Machine-learning estimates, not calculations

The Se(As)–O(As) complex in zinc-blende gallium arsenide was studied in ML-HSE06, where its binding energy of the complex (O(As)′ + Se(As)• → (O(As)-Se(As))×, energy released on pairing) equals 0.71 eV.
Interstitial vanadium paired with Lu on the Ce site in ceria (CeO2) was studied in estimated HSE06, where its binding energy of the complex (Lu(Ce)′ + vanadium(i)•••• → (Lu(Ce)-vanadium(i))•••, energy released on pairing) equals 1.13 eV.
Within ML-estimated HSE06, the W(Ga)–Nb(Zn) complex in IGZO (P2/m) (modeled as an ordered alloy) is found to have a binding energy of the complex (Nb(Zn)• + W(Ga)• + e⁻ → (Nb(Zn)-W(Ga))•, energy released on pairing) of -0.09 eV.
The H(i)–Nb(Zn) complex in cubic zinc selenide was studied in ML-predicted HSE06, where its binding energy of the complex (neutral defects, energy released on pairing) equals 1.73 eV.
The Fe(i)–V(As) complex in cubic boron arsenide (F-43m) was studied in ML-estimated HSE06, where its binding energy of the complex (V(As)′ + Fe(i)× → (V(As)-Fe(i))′, energy released on pairing) equals 2.33 eV.
Within ML-HSE06, the Y(Mo)–Y(Mo) complex in 2H-molybdenum disulfide (P63/mmc) is found to have a binding energy of the complex (neutral defects, energy released on pairing) of 0.24 eV.
Within surrogate HSE06, P on Si's site next to interstitial Cu in diamond cubic Si (Fd-3m) is found to have a binding energy of the complex (P(Si)• + Cu(i)× → (P(Si)-Cu(i))•, energy released on pairing) of 0.05 eV.
Within ML-predicted HSE06, Mg on B's site next to Zn on B's site in BN (F-43m) is found to have a binding energy of the complex (Mg(B)× + Zn(B)• → (Mg(B)-Zn(B))•, energy released on pairing) of 0.82 eV.